Crystal & Functional & Remark & Result \\
\hline
a-Si0.5Ta0.5O1.93N0.21/GaN heterojunction & ML-r²SCAN with hybrid band edges & a learned potential made the glass; this method failed a lab check & conduction-edge offset (Si0.5Ta0.5O1.93N0.21 relative to GaN) 1.71 eV \\
a-GeMgO3/4H-SiC heterojunction & ML-r²SCAN with hybrid band edges & a learned potential made the glass; this method failed a lab check & conduction-edge offset (GeMgO3 relative to 4H-SiC) 0.06 eV \\